Estimated by a model fitted to DFT

With ML-estimated r²SCAN+rVV10, we obtain for the Pt$_2$Ge(10$\bar{1}$0) (P$\bar{6}$2m)/GeO$_2$(10$\bar{1}$1) (P3$_1$21) interface (remark: this method failed a lab check: work of separation) a work of separation of 1.6 J/m².